Estimates for ideal, clean interfaces

Pt3Sn(111) on TaN-ended TaN(10−11) (tungsten carbide structure); estimated r²SCAN+rVV10 (remark: this method has passed no lab check, and failed one on pairs that react); work of separation: 2.84 J/m²
hexagonal Ti (0001)/trigonal SrMg₂N₂ (101̄1); estimated r²SCAN+rVV10 (remark: this method failed a lab check: work of separation); work of separation: 1.62 J/m²
β-Mo₂N (100)/cubic LaS (100); estimated r²SCAN+rVV10; work of separation: 1.69 J/m²
cubic RbI (110)/orthorhombic GdAlO₃ (001); estimated r²SCAN+rVV10; work of separation: 0.36 J/m²
monoclinic Pd₅B₂ (100)/orthorhombic Y₃Ge₄ (001); estimated r²SCAN+rVV10; work of separation: 3.14 J/m²
orthorhombic Ir₃Si₄ (100)/bcc Nb (110); estimated r²SCAN+rVV10; work of separation: 4.06 J/m²
cubic BaZrO₃ (110)/tetragonal PbTiO₃ (210); estimated r²SCAN+rVV10; work of separation: 2.03 J/m²
I4/mmm MoSi2(110) on R-3m RbLaO2(0001); estimated r²SCAN+rVV10 (remark: this method failed a lab check: work of separation); work of separation: 0.47 J/m²
Zr(0001) on Ti2N(110) (anti-rutile structure); estimated r²SCAN+rVV10 (remark: this method has passed no lab check, and failed one on pairs that react); work of separation: 3.52 J/m²
fcc Co (111)/orthorhombic Hf₃AlN (001); estimated r²SCAN+rVV10; work of separation: 3.93 J/m²
cubic CeO₂ (111)/cubic GaN (110); estimated r²SCAN+rVV10; work of separation: 1.36 J/m²
Fd-3m Pd13Te3(111) on P6/mmm NbB2(0001); estimated r²SCAN+rVV10; work of separation: 4.43 J/m²